Approximate values: calculated results with some random noise added.

[approximate r2SCAN+rVV10 with HSE06 band edges] The ΔE$_v$ (HfO$_2$ relative to MnF$_2$) for tetragonal HfO$_2$ (001) on top of tetragonal MnF$_2$ (100) is about 0.04 eV.
Property: ΔE$_v$ (Al$_{0.9375}$Ga$_{0.0625}$Sb relative to GaP$_{0.0625}$Sb$_{0.9375}$); system: the AlGaSb (Al fraction 0.9375)/GaPSb (Sb fraction 0.9375) interface on InAs(001); approximate HSE06 + spin-orbit coupling value: about -0.1 eV.
With exchange and correlation described by approximate r²SCAN, the (+3/+1) level relative to the valence band maximum for S on O's site next to Ta on Hf's site in monoclinic HfO2 (P21/c) (remark: a level of S_O–Ta_Hf may be missing) is 1.20 eV.
Estimated free energy of grain boundary segregation for C in Co at 750 K (approximate r²SCAN): -0.95 eV.
What does approximate r²SCAN give for the ΔE$_c$ (GaAs relative to Ge) of the interface of GaAs on Ge(110)? about 0.08 eV.
Next is F on O's site next to Na on Sn's site in α-SnO (P4/nmm), where approximate HSE06 puts the E$_b$ for neutral defects (positive means attraction) at 0.95 eV.
If approximate HSE06 is used for the Ge/Si$_{0.25}$Ge$_{0.75}$(001) heterojunction with an interfacial Ge or Si atom replaced by Sn (sheet concentration of 1.59×10¹⁴ atoms/cm²) (remark: the alloy is an ordered stand-in), the resulting E(impurity at interface) − E(impurity in bulk Ge) is -0.01 eV.
Entry for the orthorhombic KAs (001)/tetragonal Ba$_3$In$_2$O$_6$ (001) interface: approximate r2SCAN+rVV10 ideal work of separation = 0.0 J/m^2.
In the approximate r2SCAN (VASP, relaxed) description of B_i in the a-Ti$_{0.50}$Si$_{0.50}$ layer of a contact to Si (site 2, coordination 1 Ti + 2 Si, sample 4), the ΔE$_{seg}$ (bulk reference) is about -0.83 eV.
